Machine-learning estimates, not calculations

CuAu(101)/monazite-type LaPO₄(001) interface by estimated r²SCAN+rVV10 (remark: this method failed a lab check: a work of adhesion's change between two substrates) → ideal work of separation (W_sep) 0.7 J m-2
tetragonal TiAlN₂(001) [rock salt (100)]/hexagonal BN(0001) by estimated r²SCAN+rVV10 (remark: this method failed a lab check: work of separation) → separation work 0.5 J m-2